Surrogate-model predictions

film of MgAu(111) (Pm-3m) on BiOI(001) (P4/nmm) by ML-predicted r²SCAN+rVV10 (remark: this method failed a lab check: work of separation) → work of separation 0.53 J/m²
film of Nb₃B₂(111) (P4/mbm) on GeO₂(101) (P4₂/mnm) by ML-predicted r²SCAN+rVV10 (remark: this method failed a lab check: work of separation) → work of separation 4.21 J/m²
film of PdHg(111) (P4/mmm) on NiSi(111) (Pnma) by ML-predicted r²SCAN+rVV10 → work of separation 2.94 J/m²
Pt(001)/Ta-ended Ta₂N(0001) by ML-predicted r²SCAN+rVV10 (remark: this method has passed no lab check, and failed one on pairs that react) → work of separation 7.04 J/m²
Fm-3m Yb(100) on Fd-3m MgCu2(100) by ML-predicted r²SCAN+rVV10 → work of separation 2.09 J/m²
film of Li(111) (Im-3m) on Na₃P(10-10) (P6₃/mmc) by ML-predicted r²SCAN+rVV10 (remark: this method failed a lab check: work of separation) → work of separation 0.83 J/m²
film of Hf₃AlN(001) (Cmcm) on RbNdSe₂(10-14) (R-3m) by ML-predicted r²SCAN+rVV10 (remark: this method failed a lab check: work of separation) → work of separation 1.2 J/m²
film of Nb₄AlC₃(0001) (P6₃/mmc) on TaTe₂(20-1) (C2/m) by ML-predicted r²SCAN+rVV10 → work of separation 1.85 J/m²